Estimates, from a fitted model

For each compound: ML-estimated Hill shear modulus [gigapascals]; ML-estimated formation energy [eV per atom]; ML-estimated thermal conductivity [W/m·K]
SrPr2B2O7 | 49.1, -3.39, 1.8
SiTiSr | 34.1, -0.52, 4.0
Ga0.97Ge0.03 | 29.1, -0.04, 37
rhombohedral IrBe2O4 [R-3] | 88, -2.07, 12
W2Cu | 115, 0.13, 41
trigonal Mg3Sb1.98Te0.02 [P-3m1] | 15.5, -0.49, 1.6
CuBSe2 | 48.6, -0.25, 5.7
CoBaSe3 | 18.4, -1.04, 1.0
Tb0.4La0.6B6.09 | 129, -0.50, 74
La2TeC | 32.9, -1.14, 2.2
KInTe3O8 | 19.8, -1.43, 1.3
RuFe2Cl6Br3 | 8.2, -0.83, 1.3
Tb0.96Lu0.04MnO3 | 72, -3.03, 2.6